formula, space group, functional, hole effective mass [m_e]
TlAg2TePSe4, Fmm2, ML-r²SCAN, 0.70
C20H28La6O6S2, P-1, ML-r2SCAN+rVV10, 5.8